Neural-network predictions for known or invented materials

SrZnOS (strontium zinc oxysulfide) (Cmcm), neutral V_Sr, in the strontium-rich limit; ML-r2SCAN+rVV10; E_f: 7.4 eV
InNb2Ta(110) surface (P42/mmc); ML-r2SCAN meta-GGA; γ_surf: 2.1 J m-2
amorphous SiO2/HfO2 with a mixed-oxide dipole layer (75% Sn, 25% Ca); ML-r2SCAN meta-GGA (remark: a learned potential made the glass; this method failed a lab check; the HfO2 is largely crystalline); gate threshold voltage shift: -0.25 V
GdNiSbO (P4/nmm); ML-r2SCAN meta-GGA; ħω_p: 3.7 eV
amorphous zirconium-lanthanum-boron (77 at.% Zr, 10 at.% La and 13 at.% B); ML-r2SCAN meta-GGA (remark: a learned potential made the glass); mass density (ρ): 6.3 g/cc
TiSe2/1L Bi2Se3 contact; ML-r2SCAN+rVV10; work per unit area to rigidly separate the interface: 0.2 J m-2
amorphous Si-Hf-In-Ti-O (cation ratio Si:Hf:In:Ti = 53:22:16:9); ML-r2SCAN+rVV10 (remark: a learned potential made the glass); energy of formation: -3.0 eV per atom
InSb/In0.5625Al0.375Ga0.0625Sb heterostructure, pseudomorphic on InSb(110); ML-HSE06+SOC (remark: this method failed a lab check); valence band lineup (InSb measured from In0.5625Al0.375Ga0.0625Sb): 0.1 eV
MnK2TeO (P21), temperature: 300; ML-r2SCAN+rVV10; mean κ_lat at 300 K with no phonon–isotope scattering (r2SCAN phonon BTE): 1.2 W/mK
Cr7PdP16 (I-4m2); ML-HSE06 hybrid DFT; predicted E_gap: 0.0 eV
C7H6BNO3(001) surface (P21/c), from the bulk band edges; ML-HSE06 hybrid DFT; E_vac − E_VBM: 6.6 eV
Pb2Mn13Ti2Zr (P-3); ML-r2SCAN meta-GGA; modulus of rigidity: 46 GPa
Nb(100)/1L WSi2N4 contact; ML-r2SCAN+rVV10 with HSE06 band edges (remark: this method failed a lab check); barrier height Φ_Bn: 0.2 eV
Pd (palladium), dilute Al impurity; ML-r2SCAN meta-GGA; solution energy relative to the elemental solute: -2.7 eV
ScBi3Se6 (R-3), at a temperature of 300 K; ML-r2SCAN+rVV10; lattice contribution to thermal conductivity in the isotopically pure limit: 1.0 W/mK
Ca6Te5 (C2/m); ML-r2SCAN+rVV10 (remark: without LO-TO splitting); highest-frequency Γ mode without LO–TO splitting: 209 cm^-1
CdZnTe2(100) [P-4m2] [zincblende (110)] with a Ni3Sn4(001) [C2/m] overlayer; ML-r2SCAN+rVV10 (remark: this method failed a lab check); ideal work of separation (W_sep): 0.8 J m-2
ZnCd3Se4 (P-43m), N_Se, at the chemical potential limit most favorable to the defect; ML-r2SCAN+rVV10 with HSE06 band edges (remark: further charges may be stable); formation energy with the Fermi level at midgap: 2.8 eV
AlTaO4 (I41/a), (001) surface, from the bulk band edges; ML-r2SCAN meta-GGA; E_vac − E_VBM: 8.0 eV
Rh(001)/BaWO4(101) (scheelite type); ML-r2SCAN+rVV10 with HSE06 band edges; barrier height Φ_Bn: 2.5 eV
LaRu (Cmcm), (110) surface; ML-r2SCAN meta-GGA; WF: 2.3 eV
In0.375Al0.5Ga0.125Sb/AlAs0.8125P0.1875 heterostructure, pseudomorphic on GaSb(001); ML-HSE06+SOC (remark: this method failed a lab check); conduction band lineup (AlAs0.8125P0.1875 measured from In0.375Al0.5Ga0.125Sb): -0.7 eV
AcRbTeSe (R3m); ML-r2SCAN+rVV10; m_e*: 0.5 m_e
Ag(001)/GeO2(100) (rutile structure); ML-r2SCAN+rVV10 (remark: this method failed a lab check); separation work: 0.7 J m-2